Values estimated by a neural network for known or invented materials:

Crystal  Space group  System  Functional  Remark  Result
Mg-Ga-Al compound MgGaAl2  P4_2/mnm  (310) surface  ML-r²SCAN  -  surface energy σ 0.77 J m⁻²
InxGa1−xAs (x = 0.25)/InxAl1−xP (x = 0.3125) heterostructure, (001) orientation, at the in-plane lattice constant of In0.5625Al0.4375P  -  -  ML-HSE06+SOC  this method failed a lab check  conduction-band edge of the second layer above that of the first layer 0.28 eV
V-Pt-Ru compound V6PtRu5  Immm  -  ML-r²SCAN  -  predicted bandgap energy 0.00 eV
potassium lanthanum neptunium oxide K4LaNp3O12  C2/m  -  ML-HSE  -  ε∞ 3.81
zinc scandium sulfide ZnSc2S4  Fd-3m  (111) surface  an ML model of the study of adsorption in HSE06+D4 (starting from r2SCAN's structures)  -  HSE06+D4 adsorption energy of hydrogen 0.25 eV
Sc-Zr-Ir compound Sc5ZrIr4  P4/mmm  (001) surface  an ML model of the study of adsorption in HSE06 (starting from r2SCAN's structures)  -  DFT-HSE06 adsorption energy of atomic hydrogen -0.98 eV
Mg-Ni-Rh compound Mg4NiRh  P6_222  (11-20) surface  ML-r2SCAN+rVV10  -  work function 3.63 eV
Y-Sc-Mg compound Y3ScMg  C2/m  (010) surface  ML-r²SCAN  -  energy of adsorption of CH3 (r²SCAN meta-GGA) -0.40 eV
Li3Sr2MgBiSb2  Amm2  -  ML-r2SCAN+rVV10  -  predicted bandgap energy 1.09 eV
calcium ruthenium oxide Ca2Ru2O7  Im-3m  -  ML-r²SCAN  -  shear elastic modulus 98 GPa
magnesium nitride MgN2  P6/mmm  -  ML-HSE  -  predicted bandgap energy 0.31 eV
AuSr/amorphous ZrO2 interface, interfacial oxygen 4.5 nm⁻²  -  -  ML-r²SCAN  a learned potential made the glass  ideal work of separation with unrelaxed surfaces 2.94 J m⁻²
cobalt iron nitride CoFe5N6  C2  (061) surface  ML-r2SCAN+rVV10  -  work function 4.93 eV
NaCaMnO4  Cmcm  (111) surface, from the bulk band edges  ML-HSE  -  E_vac − E_VBM 6.50 eV
Be2SiO4  I4/mmm  O_i  ML-DD-RSH-CAM  further charges may be stable  (+1/0) defect level above the top of the valence band 2.29 eV
Cr3V/amorphous Al2O3 interface  -  -  ML-r²SCAN  a learned potential made the glass; this method failed a lab check  metal gate effective work function 4.03 eV